Estimates for ideal, clean interfaces

We ran ML-predicted r²SCAN+rVV10 on I4/mmm indium(110) grown on P2₁/c hafnium oxide (101̄) (remark: this method failed a lab check: work of separation) and found that its work of separation is 0.73 J/m².
We ran ML-predicted r²SCAN+rVV10 on P-6m2 TaN(10-10) on P21/c MoO2(10-1) and found that its work of separation is 1.51 J/m².
We ran ML-predicted r²SCAN+rVV10 on P6/mmm zirconium diboride (112̄0) grown on Cmcm hafnium digermanide (010) and found that its work of separation is 3.25 J/m².
We ran ML-predicted r²SCAN+rVV10 on P63/mmc Tl(10-10) on R-3c Ni3C(11-23) and found that its work of separation is 2.08 J/m².
We ran ML-predicted r²SCAN+rVV10 on R3̄m boron subphosphide (011̄2) grown on Pbcm thallium fluoride (001) and found that its work of separation is 2.05 J/m².
When Fm3̄m copper(110) grown on Fm3̄m yttrium nitride (100) is calculated with ML-predicted r²SCAN+rVV10 (remark: this method failed a lab check: work of separation), the work of separation is 1.77 J/m².
We ran ML-predicted r²SCAN+rVV10 on Pm3̄m HoTl(100) grown on I4/mcm dimolybdenum boride (101) and found that its work of separation is 3.79 J/m².
When I4/mmm tin(IV) fluoride (001) grown on R3̄m sodium yttrium sulfide (101̄4) is calculated with ML-predicted r²SCAN+rVV10, the work of separation is 0.57 J/m².
When R-3m Ba3P2O8(0001) on R-3 ZnSnF6(01-12) is calculated with ML-predicted r²SCAN+rVV10, the work of separation is 0.33 J/m².
When Pm3̄m scandium trialuminide (100) grown on Fd3̄m Pd₁₃Te₃(100) is calculated with ML-predicted r²SCAN+rVV10, the work of separation is 4.28 J/m².
When Fm3̄m aluminum(111) grown on Cmcm zirconium digermanide (010) is calculated with ML-predicted r²SCAN+rVV10, the work of separation is 2.31 J/m².
When P4/mmm TiAlN2(001) [rock salt (100)] on Pm-3m ScPt3(100) is calculated with ML-predicted r²SCAN+rVV10, the work of separation is 4.01 J/m².